Machine-learning estimates for possibly hypothetical materials

According to ML-r²SCAN, monoclinic Ba6ZnIn3Ni4Ag6 in C2/m has a rms Fermi velocity of 3.28 ×10⁵ m/s.

At the ML-r²SCAN level, TmBO2Se in P2/c (at 300 K) shows a heat capacity weighted anharmonic linewidth percent of frequency of 2.44.

According to ML-r2SCAN+rVV10, orthorhombic HAsOCl2 in Pbca has a cohesive energy of 3.13 eV/atom.

At the ML-r²SCAN level, tetragonal ZnIn2Ru4Pt2 in P4/mmm shows an interband ε2 (1.25 eV) of 47.7.